Neural-network predictions for materials that may not exist.

crystal & space group & case & theory & remark & result \\
\hline
In2 O5 Sn2 & C2/c & T/K = 300 & ML-r2SCAN meta-GGA & - & isotopically pure lattice thermal conductivity 4.0 W/(m K) \\
two-layer PtBr4 & - & - & ML-r2SCAN+rVV10 & this method failed a lab check & work of separation 0.235 J/m² \\
TlSn2F5 & P3 & - & ML-HSE06 hybrid DFT & - & estimated band gap 4.14 eV \\
Bi3TaO8 & P-1 & (113) surface & ML-r2SCAN meta-GGA & - & surface energy 0.70 J/m² \\
Mg1 Se2 Te5 Zn6 & R3m & - & ML-r2SCAN+rVV10 & - & mean lattice thermal conductivity with one isotope of each element at 300 K by the Boltzmann equation in r2SCAN 10.3 W/(m K) \\
Al3 Au2 Ga1 Pd3 Y6 & P4/nmm & - & ML-DFT-LDA & - & energy of formation -0.84 eV per atom \\
In1 Ru5 Ti4 & P4/mmm & - & ML-r2SCAN meta-GGA & - & shear modulus 108 GPa \\
In0.9375Al0.0625As/MgS0.8125Te0.1875 heterojunction, (001) orientation, at the in-plane lattice constant of InAs & - & - & ML-HSE06 with spin–orbit coupling & this method failed a lab check & electron barrier from the first layer into the second 1.35 eV \\
Sc4MnNbGaB7N & Cm & (010) surface & ML-r2SCAN meta-GGA & - & surface energy 2.39 J/m² \\
Al1 Ga1 Mg1 O24 Si10 & P1 & - & ML-r2SCAN meta-GGA & without LO-TO splitting & top optical phonon 1238 cm⁻¹ \\
Al1 Ba7 H2 N7 W1 & P-1 & temperature: 300 & ML-r2SCAN meta-GGA & - & mean lattice thermal conductivity with one isotope of each element at 300 K by the Boltzmann equation in r2SCAN 1.17 W/(m K) \\
Y3Cu–amorphous ZrO2 interface & - & - & ML-r2SCAN meta-GGA & a learned potential made the glass; this method failed a lab check & effective work function 3.58 eV \\
Ba3 O9 U1 Zr2 & P-3m1 & - & ML-r2SCAN+U+rVV10 & - & shear modulus 79 GPa \\
GaAs/In0.125Al0.6875Ga0.1875As0.3125P0.6875 heterojunction, (001) orientation, at the in-plane lattice constant of In0.25Al0.75As & - & - & ML-HSE06 with spin–orbit coupling & this method failed a lab check & electron barrier from the first layer into the second 0.13 eV \\
Ba2Sr5B4S13 & C2/c & Ba migration by the vacancy mechanism, charge: 2, path: the easiest & ML-r2SCAN on a learned potential's paths & - & migration barrier 1.26 eV \\
non-crystalline Ga12Ge13Si18Te57 & - & - & an ML model of a learned potential & - & density 4.70 g/cm³ \\